1. gallium-silicon-tellurium-selenium glass (33 at.% Ga, 8 at.% Si, 15 at.% Te and 44 at.% Se): ML-r2SCAN+D3 (remark: a learned potential made the glass) formation energy -0.5 eV/atom
2. SrAuIn (space group Pnma): ML-DFT-r2SCAN shear modulus 22 GPa
3. InAlAs2(110)–Au2Bi interface: ML-DFT-r2SCAN interface energy 0.4 J/m²
4. amorphous Ta63Sb37 oxide: an ML model of a learned potential density 5.7 g/cm³
5. YZrAu4 (space group P4/mmm), (102) surface: ML-r2SCAN+rVV10 surface energy 1.6 J/m2
6. ZrO2(−111) (baddeleyite structure) with a W(110) overlayer: ML-r2SCAN+rVV10 (remark: this method failed a lab check) work of separation 1.9 J/m²
7. Mg5NiO6 (space group Cmc21): ML-DFT-r2SCAN mean electron effective mass 16 m_e
8. ordered Ga0.75In0.25P (space group P-43m), antisite P on the In sublattice: ML-DD-RSH-CAM (remark: further charges may be stable) transition level above valence band (+1/0) 1.4 eV